Approximate values: calculated results with some random noise added.

In approximate PBE0, the binding energy (positive if they attract) (v_O(0) + v_O(+2) → v_O–v_O(+2)) associated with an oxygen divacancy (VO–VO) in alpha-quartz SiO<sub>2</sub> (remark: v_O–v_O(+2) may not be converged) is 0.94 eV.
Based on approximate HSE06, the binding energy (positive if they attract) (Sn_Hf(0) + Li_i(+1) → Sn_Hf–Li_i(+1)) for a pair made of a tin substitutional on hafnium and lithium at an interstitial site (Sn<sub>Hf</sub>–Li<sub>i</sub>) in monoclinic HfO<sub>2</sub> (P2<sub>1</sub>/c, No. 14) is estimated at about 0.30 eV.
At the approximate HSE06 level, the binding energy (positive if they attract) (Fermi level at the valence band's top) for an oxygen–zirconium divacancy (VO–VZr) in zircon (ZrSiO<sub>4</sub>) (remark: the host may rearrange around v_O–v_Zr(+3); v_O–v_Zr(+3) may not be converged; the host may rearrange around v_Zr(+1); a lower state of v_Zr(+1) may be missing) is about 1.4 eV.
The approximate HSE06 result for the binding energy (positive if they attract) (Fermi level at the valence band's top) of a pair made of a silicon substitutional on aluminum and a strontium substitutional on lanthanum (SiAl–SrLa) in rhombohedral LaAlO<sub>3</sub> is about 0.0 eV.
Result for a pair made of a calcium substitutional on gallium and a chlorine substitutional on oxygen (CaGa–ClO) in beta-Ga<sub>2</sub>O<sub>3</sub>, approximate HSE06 level, binding energy (positive if they attract) (Fermi level at the conduction band's bottom): 0.42 eV.
